Rough figures, taken from calculations and perturbed at random

At the approximate HSE level, migration of the Ag interstitial in polar orthorhombic HfO<sub>2</sub> (+1 charge state) shows a migration barrier (along [0 0 1]) of 1.04 eV.